Crystal	Theory	Remark	Result
SrWO4(001) (I41/a)/As2Te3(100) (C2/m) heterostructure	ML-r²SCAN+rVV10 with HSE06 band edges	-	E_c(SrWO4) - E_c(As2Te3) 2.01 eV
PrBr3(10-10) (P63/m)/BN(0001) (P63/mmc) heterostructure	ML-r²SCAN+rVV10 with HSE06 band edges	4f levels left out	E_c(PrBr3) - E_c(BN) -2.30 eV
AlGaAs2(112) (P-4m2) [zincblende (110)]/TiO2(112) (I41/amd) heterostructure, lattice match 3	ML-r²SCAN+rVV10 with HSE06 band edges	-	E_c(AlGaAs2) - E_c(TiO2) 1.23 eV
Cu3TaTe4(110) (P-43m)/CuInSe2(110) (I-42d) heterostructure	ML-r²SCAN+rVV10 with HSE06 band edges	-	E_c(Cu3TaTe4) - E_c(CuInSe2) 1.14 eV
BaMg2P2(10-11) (P-3m1)/Ba2NF(01-12) (R-3m) heterostructure, lattice match 2	ML-r²SCAN+rVV10 with HSE06 band edges	-	E_c(BaMg2P2) - E_c(Ba2NF) -0.13 eV
AlGaAs2(100) (P-4m2) [zincblende (110)]/Ba2CaWO6(110) (I4/m) heterostructure	ML-r²SCAN+rVV10 with HSE06 band edges	-	E_c(AlGaAs2) - E_c(Ba2CaWO6) 0.64 eV
R-3m B6As(10-11) on Fm-3m CeO2(111)	ML-r²SCAN+rVV10 with HSE06 band edges	-	E_c(B6As) - E_c(CeO2) 1.23 eV
MgTe2(110) (Pa-3)/As2Se3(010) (P21/c) heterostructure	ML-r²SCAN+rVV10 with HSE06 band edges	-	E_c(MgTe2) - E_c(As2Se3) 0.21 eV
TlBiS2(0001) (R-3m)/Y2Ti2O7(110) (Fd-3m) heterostructure	ML-r²SCAN+rVV10 with HSE06 band edges	-	E_c(TlBiS2) - E_c(Y2Ti2O7) -1.30 eV
BiFeO3(11-20) (R3c)/ScPdSb(110) (F-43m) heterostructure	ML-r²SCAN+rVV10 with HSE06 band edges	-	E_c(BiFeO3) - E_c(ScPdSb) 0.36 eV
La2O2Te(102) (I4/mmm)/CsPbBr3(110) (Pm-3m) heterostructure	ML-r²SCAN+rVV10 with HSE06 band edges	-	E_c(La2O2Te) - E_c(CsPbBr3) 2.04 eV
InN(11-20) (P63mc)/LaFeO3(100) (Pnma) heterostructure	ML-r²SCAN+rVV10 with HSE06 band edges	-	E_c(InN) - E_c(LaFeO3) -2.16 eV